According to ML-DFT-r2SCAN, CrMn4Co10Ga5 intermetallic (#166) has an unscreened plasma frequency of 2.44 eV. According to ML-DFT-r2SCAN, Ti2Ga3 (P4/m) has an unscreened plasma frequency of 3.42 eV.